These notes report only estimates from a machine-learned model of what the named methods would give, not calculations or measurements. Some random noise has been added.

The surrogate HSE prediction for the trapping energy (energy released when the neutral cluster binds one more neutral interstitial) of the vanadium interstitial held at a monovacancy with three S substituted in its first shell in diamond cubic Si (#227) is 1.21 eV.
If you need the attachment energy (one extra neutral interstitial joining a neutral cluster, positive if bound) for a complex of one vacancy and four C on adjoining lattice sites in diamond-cubic germanium with the vanadium interstitial attached, surrogate HSE gives 4.07 eV.
Result for a complex of Sb at a substitutional site and vanadium at a substitutional site in germanium, surrogate HSE level, binding energy E$_{b}$ for neutral pair from neutral constituents (positive if bound): about 1.0 eV.
Evaluating the total binding energy for the vacancy-centred Te3MgV cluster in diamond-cubic Ge (Fd-3m) (remark: all defects neutral) with surrogate HSE gives 8.30 eV.
What does surrogate HSE give for the binding energy for neutral pair from neutral constituents (energy cost of separating the pair) of a Ni-for-Si substitution paired with a Co interstitial in zinc blende SiGe (long-range-ordered alloy)? about 1.7 eV.
